# Surrogate-model predictions for known or invented materials

ML-r2SCAN run on a-Al₁₈.₂Ta₁₁.₇Si₄.₅O₆₅.₆ (remark: a learned potential made the glass) finished: per-atom formation energy = -3.0 eV per atom
ML-r2SCAN run on a-Si₂₅.₇Ta₄.₄Mg₃.₇O₆₆.₂ (remark: a learned potential made the glass) finished: per-atom formation energy = -2.9 eV per atom
ML-r2SCAN run on a-Si₃₂.₂Al₁.₃O₆₆.₄ (remark: a learned potential made the glass) finished: per-atom formation energy = -2.9 eV per atom
ML-r2SCAN run on amorphous Mg52Si32Ta16 oxide (remark: a learned potential made the glass) finished: per-atom formation energy = -2.9 eV per atom
ML-r²SCAN+D3 run on amorphous Si18Sb13Se44S25 (remark: a learned potential made the glass) finished: per-atom formation energy = -0.4 eV per atom
ML-r²SCAN+D3 run on amorphous Sb16Ge14As16Te47Se7 (remark: a learned potential made the glass) finished: per-atom formation energy = 0.0 eV per atom
ML-r²SCAN+D3 run on a-GaAlGeTeSe (atomic ratio Ga:Al:Ge:Te:Se = 6:4:43:12:35) (remark: a learned potential made the glass) finished: per-atom formation energy = -0.2 eV per atom
ML-r²SCAN+D3 run on a-AsSeS (atomic ratio As:Se:S = 31:28:41) (remark: a learned potential made the glass) finished: per-atom formation energy = 0.0 eV per atom
ML-r²SCAN+D3 run on amorphous As23Ge17S60 (remark: a learned potential made the glass) finished: per-atom formation energy = -0.2 eV per atom
ML-r2SCAN run on a-Sr₁₄.₆Si₁₃.₈Mg₇.₉Sc₅.₄O₅₈.₂ (remark: a learned potential made the glass) finished: per-atom formation energy = -3.2 eV per atom
ML-r²SCAN+D3 run on a-SiAsS (atomic ratio Si:As:S = 12:6:82) (remark: a learned potential made the glass) finished: per-atom formation energy = -0.2 eV per atom
ML-r2SCAN run on a-Al₁₃.₁Si₈.₇Ta₈Mg₆.₅O₆₃.₆ (remark: a learned potential made the glass) finished: per-atom formation energy = -3.0 eV per atom